A fitted model's guesses for known or invented materials (not first-principles results):

- Hf(0001)/single-layer MoSSe (Se side down) contact: ML-r2SCAN+rVV10 unrelaxed work of separation 2.12 J/m²